ML-r2SCAN+rVV10 gives melt-quenched amorphous Si-La-O (cation ratio Si:La = 86:14) (remark: a learned potential made the glass) an elastic modulus of 64 GPa.
an ML model of a dielectric-dependent hybrid + SOC gives Sr₀.₅Ca₀.₅TiO₃/SrTiO₃, strained to KTa₀.₇₅Nb₀.₂₅O₃ (001) (remark: this method failed a lab check) a valence band step from SrTiO₃ to Sr₀.₅Ca₀.₅TiO₃ of -0.09 eV.
ML-HSE06 + SOC gives Zn₀.₈₇₅Cd₀.₁₂₅Se/In₀.₂₅Ga₀.₇₅P, strained to GaAs (001) (remark: this method failed a lab check) a conduction band step from Zn₀.₈₇₅Cd₀.₁₂₅Se to In₀.₂₅Ga₀.₇₅P of 0.26 eV.
ML-r2SCAN gives CuFeGa₂Si₂ (No. 164) a compression modulus of 116 GPa.
ML-r2SCAN gives GaN (101̄0) contacted by Y₅Sn₃ an interfacial energy of 0.04 J/m^2.
ML-HSE06 predicts that K₂SnS₆H₆ (No. 148) has an estimated E_g of 3.20 eV.
ML-r2SCAN+rVV10 gives a film of rhombohedral Ni₃Se₂ (011̄2) on cubic InSb (110) (remark: this method failed a lab check) an interfacial work of separation of 0.85 J/m^2.
ML-PBEsol gives Ir₄LuCa (No. 216) an enthalpy of formation of -0.61 eV/atom.